{"formula": "crystalline MoWN2 on amorphous Al2O3 with 2 O/nm² between them", "xc": "ML-r2SCAN", "remark": "a learned potential made the glass", "unrelaxed W_sep [J m-2]": 2.60}
{"formula": "crystalline Au3Ta on amorphous ZrO2", "xc": "ML-r2SCAN", "remark": "a learned potential made the glass", "unrelaxed W_sep [J m-2]": 2.29}
{"formula": "AlCo/HfSiO4 interface", "xc": "ML-r2SCAN", "remark": "a learned potential made the glass", "unrelaxed W_sep [J m-2]": 1.24}
{"formula": "crystalline Zn on amorphous Al2O3", "xc": "ML-r2SCAN", "remark": "a learned potential made the glass", "unrelaxed W_sep [J m-2]": 0.62}
{"formula": "crystalline Ti3Hf on amorphous HfSiO4", "xc": "ML-r2SCAN", "remark": "a learned potential made the glass", "unrelaxed W_sep [J m-2]": 3.50}
{"formula": "crystalline TaYN2/HfO2 interface, with 7 interfacial O atoms per nm²", "xc": "ML-r2SCAN", "remark": "a learned potential made the glass", "unrelaxed W_sep [J m-2]": 4.13}
{"formula": "Ga3Au/Al2O3 interface", "xc": "ML-r2SCAN", "remark": "a learned potential made the glass", "unrelaxed W_sep [J m-2]": 0.76}
{"formula": "Ta3Sb/HfSiO4 interface", "xc": "ML-r2SCAN", "remark": "a learned potential made the glass", "unrelaxed W_sep [J m-2]": 0.56}
{"formula": "La3Al on amorphous ZrO2", "xc": "ML-r2SCAN", "remark": "a learned potential made the glass", "unrelaxed W_sep [J m-2]": 3.66}
{"formula": "crystalline W3Cr on amorphous HfO2", "xc": "ML-r2SCAN", "remark": "a learned potential made the glass", "unrelaxed W_sep [J m-2]": 2.90}
{"formula": "crystalline Pd/HfO2 interface, with 4.5 interfacial O atoms per nm²", "xc": "ML-r2SCAN", "remark": "a learned potential made the glass", "unrelaxed W_sep [J m-2]": 1.87}
{"formula": "largely disordered AgPb/HfO2 interface", "xc": "ML-r2SCAN", "remark": "a learned potential made the glass", "unrelaxed W_sep [J m-2]": 0.34}
{"formula": "Re3Pb/Al2O3 interface", "xc": "ML-r2SCAN", "remark": "a learned potential made the glass", "unrelaxed W_sep [J m-2]": 0.22}
{"formula": "Cu3Ga on amorphous HfO2 with 7 O/nm² between them", "xc": "ML-r2SCAN", "remark": "a learned potential made the glass", "unrelaxed W_sep [J m-2]": 3.29}
{"formula": "crystalline MoPd/HfSiO4 interface, with 7 interfacial O atoms per nm²", "xc": "ML-r2SCAN", "remark": "a learned potential made the glass", "unrelaxed W_sep [J m-2]": 1.24}
{"formula": "Ag/SiO2 interface", "xc": "ML-r2SCAN", "remark": "a learned potential made the glass", "unrelaxed W_sep [J m-2]": 0.19}
{"formula": "crystalline Sr3CoC4/Al2O3 interface, with 2 interfacial O atoms per nm²", "xc": "ML-r2SCAN", "remark": "a learned potential made the glass", "unrelaxed W_sep [J m-2]": 2.48}
{"formula": "largely disordered AlZn/HfSiO4 interface", "xc": "ML-r2SCAN", "remark": "a learned potential made the glass", "unrelaxed W_sep [J m-2]": 1.20}
{"formula": "crystalline Ru3Ti on amorphous HfO2", "xc": "ML-r2SCAN", "remark": "a learned potential made the glass", "unrelaxed W_sep [J m-2]": 2.91}
{"formula": "Os3Mg/HfO2 interface", "xc": "ML-r2SCAN", "remark": "a learned potential made the glass", "unrelaxed W_sep [J m-2]": 2.73}
{"formula": "Hf3Ni on amorphous HfO2", "xc": "ML-r2SCAN", "remark": "a learned potential made the glass", "unrelaxed W_sep [J m-2]": 3.79}
{"formula": "ZrW/HfO2 interface", "xc": "ML-r2SCAN", "remark": "a learned potential made the glass", "unrelaxed W_sep [J m-2]": 3.37}
{"formula": "W3Ni on amorphous HfO2", "xc": "ML-r2SCAN", "remark": "a learned potential made the glass", "unrelaxed W_sep [J m-2]": 2.76}
{"formula": "crystalline Al3TiC4/Al2O3 interface", "xc": "ML-r2SCAN", "remark": "a learned potential made the glass", "unrelaxed W_sep [J m-2]": 2.74}